melt-quenched amorphous Si₂₃Te₁₄Se₆₃ (at.%) by ML-r2SCAN with HSE06's shift (remark: a learned potential made the glass; this method failed a lab check) → estimated E_Tauc 1.5 eV
interface of GaSb₀.₂₅As₀.₇₅ with Ge₀.₀₃₁₂₅Si₀.₉₆₈₇₅, strained to Ge (001) by ML-HSE06 + SOC (remark: this method failed a lab check) → Ec(Si₀.₉₆₈₇₅Ge₀.₀₃₁₂₅) - Ec(GaAs₀.₇₅Sb₀.₂₅) -0.7 eV
In3P6N13 [R3m], at 300 K by ML-DFT-r2SCAN → monoisotopic lattice thermal conductivity 5 W/m·K
La₃GaN(0 0 1) surface [#74] by ML-DFT-r2SCAN → workfunction 2.3 eV
CaBeGe₂O₆ [#15], N-for-O substitution (NO), in the growth limit that most favours this defect by ML-r2SCAN with HSE06 band edges (remark: further charges may be stable) → defect formation energy E^f for a mid-gap Fermi level 2.5 eV
Ca13Al2Ir4O26 [Cmmm] by ML-DFT-r2SCAN → plasma energy ħω_p 0.8 eV
largely disordered OsTi on amorphous HfO₂ by ML-DFT-r2SCAN (remark: a learned potential made the glass; this method failed a lab check) → effective work function (EWF) 3.9 eV
LiMg₂AlF₈ [#113] by ML-DFT-r2SCAN (remark: without LO-TO splitting) → highest-frequency Γ mode without LO–TO splitting 657 cm⁻¹
ZnGeP2 [I-42d], (001) surface by ML-DFT-r2SCAN → ionization potential 5.4 eV
Rb₃Sr₅TiNb₃O₁₅(O₂) [#1] by ML-DFT-HSE06 → estimated bandgap energy 4.9 eV
Sn [#141], dilute-limit Mn incorporation by ML-DFT-r2SCAN → heat of solution with respect to the pure elemental solute 0.5 eV
CuRuO₃(0 0 1) surface [#9] by an ML model of the study of adsorption in HSE06+D4 (starting from r2SCAN's structures) → ΔE_ads(CH₃) at the HSE06-D4 level -0.2 eV
melt-quenched amorphous (SiO₂)₀.₄(Al₂O₃)₀.₁₇₅(TiO₂)₀.₃₅(B₂O₃)₀.₀₇₅ by ML-r2SCAN+rVV10 (remark: a learned potential made the glass) → energy of formation -3.0 eV atom⁻¹
Rb₂K₃NpO₆ [#12], Np vacancy (V_Np) diffusion, ion charge: 2, path: the easiest by ML-r2SCAN on a learned potential's paths → diffusion energy barrier 2.4 eV
Be₂SnS₄ [#82], In-for-Sn substitution (InSn) by ML-r2SCAN+rVV10 with HSE06 band edges (remark: further charges may be stable) → transition level ε(-/0) measured from the VBM 0.5 eV
BeSe [#186], Be self-interstitial (Beᵢ) by ML-r2SCAN with HSE06 band edges (remark: further charges may be stable) → transition level ε(0/+) measured from the VBM 2.6 eV